compound  space group  case  theory  remark  (0/−) charge transition level above the VBM [eV]
CuCl  #141  substitutional oxygen on the chlorine site  ML-r2SCAN+rVV10 with HSE06 band edges  further charges may be stable  1.1
TaRbB2O6  #31  substitutional vanadium on the tantalum site  ML-r2SCAN with HSE06 band edges  further charges may be stable  3.1
antifluorite Mg2C  -  substitutional lithium on the magnesium site  ML-DD-RSH-CAM  further charges may be stable  0.1
NbON  P21/c  W on Nb's site  ML-r2SCAN with HSE06 band edges  further charges may be stable  2.7
GaAlAs2  #115  arsenic antisite on the aluminum site  ML-DD-RSH-CAM  further charges may be stable  2.0
Tb3ScS6  Ia-3  N on S's site  ML-r2SCAN+rVV10 with HSE06 band edges  further charges may be stable; 4f levels left out  0.5
Cs2SrP4O12  I-4  Cs vacancy  ML-HSE06 hybrid DFT  further charges may be stable  1.0
ScSbSe3  #160  antimony antisite on the selenium site  ML-r2SCAN+rVV10 with HSE06 band edges  further charges may be stable  0.0